Calculated results with some random noise added

Interstitial N paired with a single Sc atom replacing Al at nearest-neighbour distance in wurtzite AlN was studied in approximate HSE06, where its ε(-1/-3) referenced to the valence band edge equals 4.95 eV.

Within approximate HSE06, the Sn_Ga substitutional defect directly beside Li substituting for Zn in InGaZnO4 in P2/m (an ordered alloy) is found to have a E(+2/+1) − E_VBM of 0.07 eV.

Within approximate HSE06, the Sn_In-W_In pair in bixbyite In2O3 is found to have a charge-conserving binding energy for Sn_In(+1) + W_In(+3) + e⁻ → Sn_In–W_In(+3) of -0.67 eV.

Within approximate HSE06, Ge on Al's site next to interstitial H in alpha-Al2O3 in R-3c is found to have a E_B (neutral) of 3.35 eV.

Within approximate HSE06, mobile interstitial Al [+1] in BN in F-43m (zinc-blende) (remark: At the highest saddle the closed shell isn't the lowest electronic state) is found to have a rate-limiting migration barrier (in all three dimensions) of 4.47 eV.

The Bi_Si-Sn_Si pair in diamond cubic Si in Fd-3m was studied in approximate HSE06, where its binding energy (positive if they attract) (between neutral defects) equals 0.16 eV.

Within approximate HSE06, the nearest-neighbour configuration of one Al atom in place of a host Si atom and the N-on-O substitution in α-quartz SiO2 (remark: the host may rearrange around Al_Si–N_O(+2)) is found to have a binding energy of the pair in charge state +2 of 2.02 eV.

Within approximate HSE06, Mg on Hf's site next to Ta on Hf's site in HfZrO4 in Pc (an ordered alloy) (remark: the host may rearrange around Mg_Hf(0)) is found to have a binding energy (positive if they attract) (between neutral defects) of 3.69 eV.